Learned estimates of DFT results for real and hypothetical materials

We ran ML-DFT-r2SCAN on Zr6FeAl2 on 4H-SiC(000-1) and found that its interface energy is 1.13 J/m².

When VNi2Ga on α-Ga2O3(0001) is calculated with ML-DFT-r2SCAN, the interface energy is 1.26 J/m².

When Sc3FeC4 on AlP(001) is calculated with ML-DFT-r2SCAN, the interface energy is 0.03 J/m².

We ran ML-DFT-r2SCAN on YAg on diamond(001) and found that its interface energy is 2.66 J/m².

We ran ML-DFT-r2SCAN on PdZn on CdZnTe2(110) and found that its interface energy is 0.93 J/m².

When YGa2 on AlGaSb2(001) is calculated with ML-DFT-r2SCAN, the interface energy is 0.39 J/m².

We ran ML-DFT-r2SCAN on Ag3In on 3C-SiC(110) and found that its interface energy is 2.30 J/m².

When Y₃Si₅ in contact with AlN(0001) is calculated with ML-DFT-r2SCAN, the interface energy is 1.44 J/m².